Estimates, from a fitted model

ML-estimated formation energy [eV atom⁻¹]
beryllium germanide (BeGe) 0.02
Fe2O5Se -1.39
RbH2ClO -1.49
cesium potassium erbium chloride (Cs2KErCl6) -2.51
KIF4 -2.00
HBi 0.15
Sb2H 0.12
NiAsH3O5 -1.26